Sr2CaP2 (space group Ibam), Se on P's site
functional: ML-r²SCAN+rVV10 with HSE06 band edges
remark: further charges may be stable
transition level above valence band (0/-1): 1.9 eV